Estimated by a model fitted to DFT

{"formula": "V₂C (111)/Ca₄Sb₂O (001)", "xc": "ML-estimated r2SCAN+rVV10", "remark": "this method failed a lab check: work of separation", "work of separation [J/m²]": 1.52}
{"formula": "Fm-3m Co(111) on P3221 SiO2(10-10)", "xc": "ML-estimated r2SCAN+rVV10", "remark": "this method failed a lab check: work of separation", "work of separation [J/m²]": 2.57}
{"formula": "YGe₃ (010)/CaI₂ (0001)", "xc": "ML-estimated r2SCAN+rVV10", "remark": "this method failed a lab check: work of separation", "work of separation [J/m²]": 0.47}
{"formula": "PdAs₂ (111)/Na₂Se (111)", "xc": "ML-estimated r2SCAN+rVV10", "remark": "this method failed a lab check: work of separation", "work of separation [J/m²]": 0.57}
{"formula": "PdTe (101̄0)/BaSnO₃ (100)", "xc": "ML-estimated r2SCAN+rVV10", "remark": "this method failed a lab check: work of separation", "work of separation [J/m²]": 0.54}
{"formula": "TaSi₂ (0001)/PbS (110)", "xc": "ML-estimated r2SCAN+rVV10", "remark": "this method failed a lab check: work of separation", "work of separation [J/m²]": 1.39}
{"formula": "I4/mmm NbPd3(001) on P-3m1 SrMg2As2(0001)", "xc": "ML-estimated r2SCAN+rVV10", "remark": "this method failed a lab check: work of separation", "work of separation [J/m²]": 1.97}
{"formula": "I4/mcm Mo2B(001) on P4/mmm FePt(100)", "xc": "ML-estimated r2SCAN+rVV10", "work of separation [J/m²]": 5.16}